Within ML-r²SCAN, SmAg₂Zn₃ [P6/mmm] is found to have a phonon-limited resistivity at 300 K of 21.6 μΩ cm. Within ML-r²SCAN, KTa₆Se₈ [P6̄] is found to have a phonon-limited resistivity at 300 K of 224 μΩ cm. Ba₂Cu₆P₅ [Cmcm] was studied in ML-GGA-PBEsol, where its phonon-limited resistivity at 300 K equals 46.1 μΩ cm. Hf₃Ge₂ [P4/mbm] was studied in ML-PBEsol + spin-orbit coupling, where its phonon-limited resistivity at 300 K equals 43.3 μΩ cm.